Tl4OBr2 (P21/m) by ML-r²SCAN → optical dielectric constant 6.21
Lu2Ge2O7 (C2/m) by ML-HSE → optical dielectric constant 3.19
AgRhGeS4 (Imma) by ML-r²SCAN → optical dielectric constant 10.9
NiMnIn2S6 (P21/c) by ML-r²SCAN+U and PBEsol+U → optical dielectric constant 15.2
MnInF5 (C2/c) by ML-r²SCAN+U and HSE06 → optical dielectric constant 2.18
K12HfIrS5O5 (P21) by ML-HSE → optical dielectric constant 3.12
SrZr2Ti4Se13 (C2/m) by ML-r²SCANh → optical dielectric constant 10.0
ordered K0.5Rb1.5CrO4 (R3m) by ML-HSE → optical dielectric constant 2.65
Hf2FePtSb2 (Pc) by ML-HSE → optical dielectric constant 16.0
Sc7Hf9O24 (P1) by ML-r²SCAN+U and HSE06 → optical dielectric constant 5.69
BaCaMnS3 (P3m1) by ML-r²SCAN → optical dielectric constant calculated with r2SCAN 5.00
Pd2GeS3 (C2/m) by ML-r²SCAN → optical dielectric constant 13.6
Ba3Sr8TiGeO15 (C2/c) by ML-HSE → optical dielectric constant 3.54
AgLiYb2F8 (Cmcm) by ML-HSE → optical dielectric constant 2.37
PdSiSe3 (Cmmm) by ML-r²SCAN → optical dielectric constant calculated with r2SCAN 7.74
Os4ZnAl6Si (P2) by ML-r²SCAN → optical dielectric constant 19.2